Approximate values from a learned model for materials that may not exist:

ML-r²SCAN+U run on KHg2CeBr8 (P2/m) finished: enthalpy of formation = -1.3 eV per atom